Approximate values: calculated results with some random noise added.

Going by approximate r2SCAN+rVV10 with HSE06 band edges, the electron barrier for TiTc(100) [Pm-3m]/ZnIn2Te4(100) [I-4] (remark: this method failed a lab check: a barrier's change between two metals on one substrate) should be about 1.54 eV.
For the Li_Be–H_i pair in bromellite (BeO), approximate HSE06 gives the binding energy (positive if they attract) (between neutral defects) as about 5.65 eV.
In this work, the binding energy (positive if they attract) (B_Si(-1) + Cl_C(+3) → B_Si–Cl_C(+2)) for B on Si's site next to Cl on C's site in 4H-SiC (P63mc) at the approximate r²SCAN level is 3.09 eV.
Estimated electron barrier for Co(0001)/β-gallia-structured Ga2O3(100) (approximate r2SCAN+rVV10 with HSE06 band edges): 0.4 eV.
For the transition level above valence band (+1/0) of the Ca_Y–Hf_Y pair in bixbyite Y2O3, approximate HSE06 yields about 0.3 eV.
The approximate HSE06 value of the transition level above valence band (0/-1) for the B_Si–O_i pair in 4H-SiC (remark: B_Si–O_i can rearrange into a lower defect) is about 1.48 eV.
In the case of the Zn_Ga–V_Ga pair in GaSb (remark: the host may rearrange around Zn_Ga–v_Ga(0)), the binding energy (positive if they attract) (between neutral defects) from approximate HSE06 is about 0.32 eV.
[approximate PBE0] The transition level above valence band (0/-1) for the Mg_Hf defect in ordered Hf0.5Zr0.5O2 (Pc, an ordered alloy) (remark: the host may rearrange around Mg_Hf(0)) is 1.51 eV.
Evaluating the migration barrier (in all three dimensions) for interstitial B (B_i) diffusion in AlAs (q = -1) with approximate r²SCAN gives about 0.65 eV.
The work of separation that approximate r2SCAN+rVV10 assigns to ScTe(10-13) [P6_3/mmc]/CuAl(001) [C2/m] is about 2.4 J/m².
In approximate r2SCAN with HSE06 band edges, the electron barrier associated with NiSi2 on ZnS(110) (remark: this method failed a lab check: a barrier's change between two contacts on one III–V crystal; this method failed a lab check: a barrier's change between two nitrides or other such compounds on Si or Ge) is about 1.79 eV.
Approximate HSE06 | the C_O–N_O pair in α-quartz SiO2 (P3_221) (remark: C_O–N_O(-1) has rearranged away from the named sites; C_O–N_O(-1) may not be converged) | transition level above valence band (0/-1) | 5.40 eV
For P-3m1 Rb2PtC2(11-20) on C2/m ZnV2O6(10-1), the work of separation at the approximate r2SCAN+rVV10 level of theory is 0.9 J/m².
For the P_Si–V_C pair in 4H-SiC, we find the approximate r²SCAN lowest energy found relative to the nearest pair (charge +1, 3.62 Å apart) to be 1.11 eV.
For Ca on Al's site next to Mg on Al's site in wurtzite AlN (P63mc), we find the approximate HSE06 binding energy (positive if they attract) (Ca_Al(+1) + Mg_Al(0) → Ca_Al–Mg_Al(+1)) to be 0.34 eV.
System: the As_Ga–In_Ga pair in GaAs; functional: approximate HSE06; binding energy (positive if they attract) (Fermi level at the valence band's top): about 0.17 eV.
